Neural-network predictions

Task: estimate the ML-r2SCAN+rVV10 result for rhombohedral NaCdBr₃ [R3̄, rhombohedral].
Answer: conduction-band effective mass 0.3 m_0

Q: What does ML-r2SCAN+rVV10 give for CH5NaO6P2 [P-1]?
A: The estimated band gap is 6.5 eV.

Task: estimate the ML-r2SCAN+rVV10 result for a stack of two TaRuS₄ monolayers (remark: this method failed a lab check).
Answer: energy per unit area required to separate the layers 0.36 J/m2

Task: estimate the ML-DFT-r2SCAN result for the (021) facet of orthorhombic Zr₃TaC₄ [Cmmm, orthorhombic].
Answer: surface energy per unit area 1.7 J/m2

Q: What does ML-r2SCAN on a learned potential's paths give for migration of the platinum interstitial in monoclinic Pt₃C [C2/m, monoclinic] (path: the easiest)?
A: The migration energy is 0.9 eV.

Task: estimate the ML-DFT-r2SCAN result for rhombohedral Na₉Mg₃B₁₀O₂₁(BO₃) [R3, rhombohedral].
Answer: high-frequency dielectric constant ε∞ 2.3

Task: estimate the ML-r2SCAN+rVV10 result for the hexagonal LaGa₂(0001)/cubic BP(111)B interface (remark: this method failed a lab check).
Answer: work per unit area to separate the interface into two free surfaces 2.9 J/m2

Q: What does ML-r2SCAN+rVV10 give for the (001) surface of ThTcGe2 [Pnma]?
A: The workfunction is 4.1 eV.

Task: estimate the ML-r2SCAN+rVV10 with HSE06 band edges result for Pd(001) on BeAl2O4(100) (olivine structure).
Answer: n-type Schottky barrier height 5.7 eV

Task: estimate the ML-DFT-r2SCAN result for a neutral vacant nickel site in rhombohedral La₂NiSnO₆ [R3̄, rhombohedral] (Ni-rich limit).
Answer: defect formation enthalpy ΔHf 4.2 eV

Task: estimate the ML-DFT-r2SCAN result for triclinic MgBe₄Zn₂CdBi₂Te₁₁ [P1̄, triclinic].
Answer: modulus of rigidity (G) 20 GPa

Q: What does ML-DFT-r2SCAN give for monoclinic Tm₂PtGe₂ [C2/m, monoclinic]?
A: The formation energy from the elements is -1.1 eV atom⁻¹.